Estimated by a model fitted to DFT

cubic sodium (110) with a cubic YPd₃ (111) overlayer | estimated r2SCAN+rVV10 | ideal work of separation 1.4 J m-2
Fm-3m Rh2P(110) on P-6m2 WN(10-10) | estimated r2SCAN+rVV10 | ideal work of separation 1.77 J m-2